Surrogate-model predictions

Calculations on a bismuth–boron defect pair (Bi$_{\mathrm{C}}$–B$_{\mathrm{Si}}$) in 3C-SiC (F$\bar{4}$3m) with ML-estimated HSE06 hybrid DFT (remark: shallow levels aren't counted) yield a transition level below conduction band (+1/0) of 1.45 eV.
With ML-predicted r2SCAN meta-GGA, we obtain for migration of the cobalt interstitial in ordered crystalline InGaZnO$_{4}$ (P2/m) (q=+3) a migration barrier of 1.23 eV.
Calculations on a sulfur–rhenium defect pair (S$_{\mathrm{O}}$–Re$_{\mathrm{La}}$) in A-La$_{2}$O$_{3}$ with ML-estimated HSE06 hybrid DFT yield a binding energy (positive if they attract) (Re_La(+2) + S_O(0) → Re_La–S_O(+2)) of 1.07 eV.
Calculations on a fluorine–arsenic defect pair (F$_{\mathrm{S}}$–As$_{\mathrm{Mo}}$) in molybdenite (MoS$_{2}$) (P6$_{3}$/mmc) with ML-predicted HSE06 hybrid DFT (remark: shallow levels aren't counted) yield a transition level above valence band (0/-1) of 1.14 eV.